Rough figures, taken from calculations and perturbed at random

A complex of a lanthanum atom occupying a hafnium site and a vacancy on the oxygen site in m-HfO2 was studied in approximate HSE06, where its CBM-referenced depth of ε(0/-1) equals 0.98 eV. Within approximate HSE06, Ge in place of one Ga atom paired with Mn in place of one Ga atom in wurtzite GaN (space group P63mc) is found to have a transition level below conduction band (+2/+1) of 2.16 eV. Within approximate HSE06, a nearest-neighbor pair of the F vacancy and O on the F site in fluorite CaF2 is found to have a depth of the +1/0 level below the CBM of 5.98 eV. Within approximate HSE06, a complex of lithium substituting for aluminum and a missing nitrogen atom in wurtzite AlN is found to have an energy of the -1/-2 transition below the conduction band bottom of 0.17 eV. The Cl_O-Zr_Ga complex in beta-Ga2O3 (space group C2/m) was studied in approximate HSE06 (remark: the host may rearrange around Cl_O–Zr_Ga(0); at or just beyond a band edge in HSE06), where its distance of the +2/0 level below the conduction band equals -0.14 eV. Within approximate HSE06, the nearest-neighbour pair of a single Al atom replacing In and one N atom in place of a host O atom in bixbyite In2O3 is found to have a transition level below conduction band (+1/0) of 0.55 eV. Within approximate HSE06, a nearest-neighbor pair of an yttrium atom occupying an aluminum site and carbon on the aluminum site in α-Al2O3 (remark: the host may rearrange around C_Al–Y_Al(+3)) is found to have a charge transition level (+3/+2) below the conduction band minimum of 7.98 eV. Within approximate HSE06, a lanthanum atom occupying a zirconium site in zircon (ZrSiO4) is found to have a transition level below conduction band (+1/0) of 6.21 eV. The Si_Ga-V_As complex in CuAu-I ordered InGaAs2 (space group P-4m2) (an ordered alloy) was studied in approximate HSE06, where its transition level below conduction band (+2/+1) equals 0.38 eV. A single P atom replacing Si directly beside the O vacancy in α-quartz SiO2 was studied in approximate HSE06, where its +1/0 thermodynamic level below the CBM equals 2.04 eV. Y on Zr's site in monoclinic ZrO2 (space group P21/c) was studied in approximate HSE06 (remark: the host may rearrange around Y_Zr(+1)), where its transition level below conduction band (+1/0) equals 4.88 eV. An interstitial F atom as a nearest neighbour of a vacant Ge site in diamond-cubic Ge was studied in approximate HSE06, where its distance of the +1/0 level below the conduction band equals 0.73 eV.